The numbers that follow are not calculations or measurements: all are machine-learned estimates of what the specified method would give. Some random noise has been added.

[ML-estimated HSE06] The binding energy (cost of moving the two defects far apart, all species neutral) for one Al atom in an interstitial position next to Te substituting for O in monoclinic ZrO2 is -0.4 eV.
The predicted interface segregation energy (referenced to the dopant inside the semiconductor, negative if the best interface site attracts it) for the Nb4N5/Si(001) interface with Zr at an interstitial site (remark: an idealized interface), using ML-estimated r2SCAN, is -2.99 eV.
Checked the ML-estimated HSE06 binding energy (neutral pair relative to its separate neutral parts, positive if bound) for In occupying one Si site and the Cr interstitial in adjacent positions in the Si lattice and got about 1.40 eV.
We consider monolayer MoS2 with Br at a site normally held by S sitting right next to the Li-on-Mo substitution, for which the ML-estimated HSE06 pair stabilization energy (energy saved by combining two neutral defects into a neutral complex) is about 2.6 eV.
The predicted neutral-interstitial binding energy for the Hf interstitial bound to a single Al4V defect in germanium, using ML-estimated HSE06, is 1.67 eV.
The ML-estimated r2SCAN value of the bulk-to-interface segregation energy for a single Cr interstitial at the Rh2Ge (Co2Si type)/Ge(111) interface (remark: an idealized interface) is about -2.55 eV.
For the Os/Ge(110) interface with an extra F atom between lattice sites (remark: an idealized interface), we find the ML-estimated r2SCAN interfacial segregation energy (energy at the preferred interface site, taking the semiconductor interior as zero) to be about -0.7 eV.
The table lists the ML-estimated HSE06 defect-defect binding energy for Te occupying one Sb site with a single Zn interstitial as its nearest neighbour in zinc-blende GaSb (remark: all defects neutral) as 0.6 eV.
Q: What is the ML-estimated HSE06 trapping energy (energy released when the neutral cluster binds one more neutral interstitial) for an extra S atom between lattice sites attached to the vacancy-dopant cluster SnV in Si? A: 4.26 eV.
Note on B occupying one Ge site immediately neighbouring the Ta_Ge substitutional defect in SiGe (F-43m): neutral binding energy (referenced to the two isolated neutral defects, positive if pairing is favoured) with ML-estimated HSE06 is 0.96 eV.
What does ML-estimated HSE06 give for the neutral binding energy (referenced to the two isolated neutral defects, positive if pairing is favoured) of interstitial Ti and a single Na interstitial on neighbouring sites in zinc-blende ZnTe? 0.6 eV.
